Estimates, from a fitted model

For each compound: ML-estimated band gap [eV]; ML-estimated heat of formation [eV atom⁻¹]; ML-estimated incompressibility [GPa]
SrNa$_2$Hg$_2$O$_4$: 2.7 -1.49 49
Co$_{0.09}$Ag$_{2.91}$PO$_4$: 2.4 -1.31 80
Ba$_2$AgTl$_3$Se$_5$: 1.2 -1.04 32
MgNa2SiS4: 4.2 -1.35 36
Na$_2$PtI$_{5.94}$Cl$_{0.06}$O$_{18}$: 2.4 -0.56 33
Se$_{0.94}$O$_{0.06}$ (R$\bar{3}$, #148): 1.9 -0.01 14
Mg$_{0.4}$B$_{0.96}$Fe$_{0.6}$O$_3$: 2.4 -2.38 160
Hg2SiTe4: 1.0 -0.18 31
AlNaSe$_2$O$_6$: 5.7 -1.80 52
Sn$_{0.2}$Ca$_{0.8}$S: 2.5 -2.00 60
Au$_2$Sr$_2$Hg$_3$S$_8$: 1.9 -0.72 41
RbTaGeS$_5$: 1.8 -0.98 27
Cr$_4$CdAs$_4$S: 0.61 -0.33 78
ScAg$_2$SeS$_2$: 1.4 -0.96 61
KSmV$_2$O$_7$: 2.9 -2.81 50
CdTe$_3$P: 1.5 -0.19 30
AgAsHgSe$_3$: 1.4 -0.17 31
N$_{0.04}$C$_{0.96}$ (Fd$\bar{3}$m, #227): 2.9 0.04 210
Sn$_{0.1}$Ca$_{0.9}$Se: 3.0 -2.08 52
Sr3AlS4Br: 4.1 -2.17 43
NdAgO$_2$: 3.4 -2.37 100
Dy$_{2.85}$Al$_{0.5}$SiPt$_{0.15}$S$_7$: 2.5 -1.82 75
Na$_{0.0294}$Li$_{0.9506}$MnO$_2$: 2.1 -2.18 120
K0.98Rb0.02Pb2Cl5: 4.3 -1.50 20
TlHoS$_2$: 2.0 -1.67 49
La1.6Ce6.4Bi2S15: 1.3 -2.00 69
Mg$_{0.14}$Zn$_{0.86}$WO$_4$: 3.8 -2.18 150
La$_{0.8}$Sm$_{0.2}$VO$_4$: 3.4 -3.18 110
MoS$_3$ (P$\bar{3}$, #147): 1.5 -0.63 35
BeGa$_2$O$_4$: 5.6 -2.52 210
Sr$_5$Re$_3$BrO$_{15}$: 2.9 -2.51 61
SbAs3(PbO4)3: 3.6 -1.46 57